Surrogate-model predictions

{"formula": "zinc-blende GaSb", "case": "vacancy-assisted diffusion of substitutional Nb on Ga sites, q=0", "xc": "ML-estimated r²SCAN", "migration barrier [eV]": 1.89}
{"formula": "fluorite-type CoSi₂", "case": "vacancy-assisted diffusion of substitutional Li on Co sites", "xc": "ML-estimated r²SCAN", "migration barrier [eV]": 2.67}
{"formula": "diamond cubic Si", "sg": "Fd-3m", "case": "S on Si's site next to interstitial Li", "xc": "ML-HSE06", "binding energy of the complex ((S_Si-Liᵢ)⁰ from S_Si⁰ + Liᵢ⁺ + e⁻, positive means attraction) [eV]": 0.78}
{"formula": "tetragonal ZrSiO₄", "sg": "#141", "case": "P incorporated on the Zr sublattice paired with Ti incorporated on the Zr sublattice", "xc": "ML-predicted HSE06", "remark": "shallow levels aren't counted", "transition level ε(2+/+) measured from the VBM [eV]": 0.18}
{"formula": "ordered zinc-blende In₀.₅Ga₀.₅As", "case": "Hfᵢ migration, q=+4", "xc": "ML-predicted r²SCAN", "migration barrier [eV]": 1.56}
{"formula": "sinoite (Si₂N₂O)", "case": "Ba incorporated on the Si sublattice paired with N on the O site", "xc": "estimated HSE06", "binding energy of the complex (E_F at the CBM, positive means attraction) [eV]": -1.69}
{"formula": "diamond-cubic Ge", "sg": "Fd-3m", "case": "Re on Ge's site next to Si on Ge's site", "xc": "estimated HSE06", "remark": "shallow levels aren't counted", "donor ionization energy (+/0) [eV]": 0.06}
{"formula": "wurtzite GaN", "sg": "#186", "case": "Hf incorporated on the Ga sublattice paired with Li incorporated on the Ga sublattice", "xc": "ML-HSE06", "remark": "shallow levels aren't counted", "transition level ε(+/0) measured from the VBM [eV]": 0.13}
{"formula": "AlAs", "sg": "F-43m", "case": "O migration by the vacancy mechanism, zinc-blende, on As's site, paired with a vacancy of As, charge +2", "xc": "ML-predicted r²SCAN", "migration barrier [eV]": 2.49}
{"formula": "α-Al2O3", "sg": "R-3c", "case": "P on Al's site next to interstitial H", "xc": "estimated HSE06", "binding energy of the complex ((P_Al-Hᵢ)⁵⁻ from P_Al⁴⁻ + Hᵢ⁻, positive means attraction) [eV]": 0.38}
{"formula": "zinc-blende GaAs", "sg": "F-43m", "case": "Cd on Ga's site next to In on Ga's site", "xc": "ML-estimated HSE06", "binding energy of the complex (E_F at midgap, positive means attraction) [eV]": -0.03}
{"formula": "cubic diamond (C)", "case": "As substitutional paired with a vanadium substitutional", "xc": "ML-predicted HSE06", "binding energy of the complex (E_F at the CBM, positive means attraction) [eV]": 1.62}
{"formula": "rutile SnO₂", "case": "Feᵢ migration, q=+3", "xc": "surrogate r²SCAN", "migration barrier [eV]": 0.56}
{"formula": "cubic Y₂O₃", "sg": "#206", "case": "Ag incorporated on the Y sublattice paired with Fe incorporated on the Y sublattice", "xc": "ML-predicted HSE06", "binding energy of the complex ((Ag_Y-Fe_Y)²⁻ from Ag_Y²⁻ + Fe_Y⁰, positive means attraction) [eV]": 0.27}
{"formula": "B4 ZnO", "case": "Ag incorporated on the Zn sublattice paired with As incorporated on the O sublattice", "xc": "ML-HSE06", "binding energy of the complex ((Ag_Zn-As_O)⁴⁺ from Ag_Zn⁺ + As_O³⁺, positive means attraction) [eV]": 2.61}
{"formula": "monoclinic HfO₂", "case": "Fe incorporated on the Hf sublattice paired with Si incorporated on the Hf sublattice", "xc": "estimated HSE06", "remark": "shallow levels aren't counted", "transition level ε(−/2−) measured from the VBM [eV]": 3.28}